Estimates, from a fitted model

# ML-estimated photoemission threshold [eV]; ML-estimated bulk modulus B [GPa]; ML-estimated forbidden gap [eV]
SiH2O3, 8.8 23.3 8.1
CH6NGeBr3 [Pm-3m], 6.2 11.6 2.7
ZrS1.14Se0.86, 6.6 37.2 1.5
Zn0.85Sn1.15N2, 5.8 135 1.4
Sn3Pb5O12F, 6.6 82 3.1
SrZn2As0.3P1.7, 4.7 66 1.6
PdCNO, 6.3 24.8 2.5
BaVTeF, 4.0 48.4 1.1
Al2GdRbSe2S3, 5.6 28.7 3.2
Ba0.98Nd0.02TiO3, 6.8 123 3.2
MnCsSeF, 4.2 30.8 2.8
cubic Zn2O [Pn-3m], 5.9 79 1.9
F9LaPb3, 7.6 63 5.3
Cd3SmNa6As2P3, 3.6 41.7 1.0
Al0.7Lu0.3HO2, 6.8 130 6.6
AlCa2GeN, 2.9 72 0.62